Surrogate-model predictions

ML-predicted r²SCAN+rVV10 run on Dy(10-10) on a Ba2SnO4(001) substrate (remark: this method failed a lab check: work of separation) finished: work of separation = 1.42 J/m²
ML-predicted r²SCAN+rVV10 run on TaB2(10-12) on a Nb2C(100) substrate finished: work of separation = 3.89 J/m²
ML-predicted r²SCAN+rVV10 run on Ni3C(10-14) on a BaAu2O4(112) substrate (remark: this method failed a lab check: work of separation) finished: work of separation = 3.63 J/m²
ML-predicted r²SCAN+rVV10 run on Rh(111)/Ca-ended CaSnO3(010) (remark: this method failed a lab check: a work of adhesion's change between two substrates) finished: work of separation = 1.27 J/m²
ML-predicted r²SCAN+rVV10 run on P63/mmc Hf2S(0001) on I4/mmm RbAgO(101) (remark: this method failed a lab check: work of separation) finished: work of separation = 0.65 J/m²
ML-predicted r²SCAN+rVV10 run on P3221 SiO2(10-11) on P3121 AlAsO4(01-12) finished: work of separation = 3.09 J/m²
ML-predicted r²SCAN+rVV10 run on Ta6S(001) on a cubic La(111) substrate finished: work of separation = 3.2 J/m²
ML-predicted r²SCAN+rVV10 run on P63/mcm Hf5Ge3(0001) on I41md NbP(101) finished: work of separation = 3.57 J/m²
ML-predicted r²SCAN+rVV10 run on Ta(110) on a TaNi3(100) substrate finished: work of separation = 5.06 J/m²
ML-predicted r²SCAN+rVV10 run on Cu(100) on a tetragonal HfO2(101) substrate (remark: this method failed a lab check: work of separation) finished: work of separation = 1.17 J/m²
ML-predicted r²SCAN+rVV10 run on ErAs(100) on a PtTe2(0001) substrate finished: work of separation = 0.6 J/m²
ML-predicted r²SCAN+rVV10 run on KZnF3(100) on a La4Ti3O12(0001) substrate finished: work of separation = 1.07 J/m²
ML-predicted r²SCAN+rVV10 run on NiB(111) on a FeB(210) substrate finished: work of separation = 3.8 J/m²
ML-predicted r²SCAN+rVV10 run on Ta2N(11-2-1) on an InSe(0001) (P-6m2) substrate (remark: this method failed a lab check: work of separation) finished: work of separation = 1.4 J/m²
ML-predicted r²SCAN+rVV10 run on Mg(0001) on a NbAu2(10-10) substrate finished: work of separation = 2.73 J/m²
ML-predicted r²SCAN+rVV10 run on F-43m GaP(110) on Cmcm Sr2Ta2O7(010) finished: work of separation = 0.85 J/m²
ML-predicted r²SCAN+rVV10 run on Ba3SiO5(112) on a Ba2OTe(001) substrate finished: work of separation = 0.35 J/m²
ML-predicted r²SCAN+rVV10 run on HfGe2(001) on a MgF2(100) substrate (remark: this method failed a lab check: work of separation) finished: work of separation = 0.5 J/m²
ML-predicted r²SCAN+rVV10 run on Ru7B3(0001) on a PtSe2(0001) substrate finished: work of separation = 2.19 J/m²
ML-predicted r²SCAN+rVV10 run on CoSb3(110) on a ZnGeP2(110) substrate finished: work of separation = 1.17 J/m²
ML-predicted r²SCAN+rVV10 run on Sb(0001)/MoN(0001) (remark: this method has passed no lab check, and failed one on pairs that react) finished: work of separation = 0.71 J/m²
ML-predicted r²SCAN+rVV10 run on ThTe(110) on a CaO(100) substrate (remark: this method failed a lab check: work of separation) finished: work of separation = 0.69 J/m²
ML-predicted r²SCAN+rVV10 run on ThSe(100) on a LaSb(100) substrate finished: work of separation = 0.73 J/m²
ML-predicted r²SCAN+rVV10 run on Fm-3m Pd(110) on Fm-3m YP(100) finished: work of separation = 3.12 J/m²